strontium chloride fluoride (SrClF) in P4/nmm, tetragonal, S$_\text{F}$ center, in the growth regime where the defect forms most readily by ML-r2SCAN with HSE06 band edges (remark: further charges may be stable) → midgap formation energy 2.65 eV
rhodium orthovanadate (RhVO$_{4}$) in Pbcn, orthorhombic, N$_\text{O}$ center, in the growth regime where the defect forms most readily by ML-r2SCAN with HSE06 band edges (remark: further charges may be stable) → midgap formation energy 3.14 eV